Estimates, from a fitted model

For each compound: ML-estimated band gap [electron volts]; ML-estimated thermal conductivity k [W/(cm K)]
S$_{0.75}$Te$_{0.25}$ is 1.99 0.0160
silver gallium indium selenide AgGa$_{0.09}$In$_{0.91}$Se$_2$ is 1.34 0.0078
sodium potassium arsenide Na$_{2.94}$K$_{0.06}$As is 1.01 0.0162
Gd$_4$GaSbO$_9$ is 4.24 0.0145
titanium hafnium thallium sulfide Ti$_{0.6}$Hf$_{0.4}$TlS$_2$ is 1.06 0.0100
neodymium scandium selenide Nd$_{1.86}$Sc$_{0.14}$Se$_3$ is 1.62 0.0101
HgBr$_{1.6}$I$_{0.4}$ is 3.09 0.00423
BaPrCuSe0.09S2.91 is 2.15 0.0102
Sr$_2$MnNiGe$_2$O$_6$ is 2.43 0.0237
KV2N3O13 (Ima2) is 2.59 0.0148
yttrium tungsten chromium oxide Y$_2$W$_{0.02}$Cr$_{0.98}$O$_6$ is 2.33 0.0359
LaSbSe1.88S0.12O is 0.97 0.0125
thallium oxide Tl$_2$O$_5$ is 2.24 0.0246
barium zinc iridium oxide Ba3ZnIrO6 is 0.82 0.0152
aluminum iron oxide Al$_{1.8}$Fe$_{0.2}$O$_3$ is 4.18 0.105
As$_{0.6}$La$_{2.4}$CuGeSe$_7$ is 1.50 0.0064
magnesium mercury selenide Mg$_{0.8}$Hg$_{0.2}$Se is 2.18 0.0165
Nd(HS)$_3$ (P6$_3$/m, #176) is 3.40 0.0150
Cs$_3$Bi$_{0.4}$Sb$_{1.6}$Cl$_9$ (P321, #150) is 2.83 0.00320
B$_7$Br$_{14}$Li$_4$Rb$_3$ is 4.52 0.0089
silver neodymium bromide Ag$_3$NdBr$_6$ is 2.75 0.00264
strontium manganese oxide Sr$_3$Mn$_2$O$_7$ is 1.39 0.0238
Ca0.8Pb0.2O is 3.58 0.0323
Mg2.91Al0.09N2 is 3.13 0.078
RbLiZnS2 is 3.76 0.0178
Ba2Ge0.3Sn0.7S2Se2 is 2.28 0.0075
mercury aluminum telluride HgAl$_8$Te$_{13}$ is 1.72 0.0120
cadmium iron bismuth oxide Cd$_{0.03}$Fe$_{0.97}$BiO$_3$ is 2.23 0.0331
tin copper sulfide Sn$_{0.98}$Cu$_{0.02}$S$_2$ is 2.06 0.0405
zinc palladium lead chloride Zn$_{0.7}$Pd$_{0.3}$Pb$_2$Cl$_6$ is 2.54 0.0052
PrBiTeO$_6$ is 3.12 0.0244
YCr0.92Mo0.08O4 is 1.47 0.0424